BaAu₄As₃ (space group P4/mmm)
functional: ML-r2SCAN
formation energy: -0.34 eV per atom

junction between β-(AlₓGa₁₋ₓ)₂O₃ (x = 0.375) and β-Al₀.₇₅In₀.₅Ga₀.₇₅O₃ grown on β-Ga₂O₃(2̄01)
functional: an ML model of a dielectric-dependent hybrid + SOC
remark: this method failed a lab check
hole barrier from the first layer into the second: -0.41 eV

PtNbGa (space group F-43m)
functional: ML-r2SCAN
remark: without LO-TO splitting
highest zone-center phonon: 220 cm⁻¹

(101̄7)-oriented Zr₃MoCo₈ surface (space group R3m)
functional: ML-r2SCAN
work function: 3.99 eV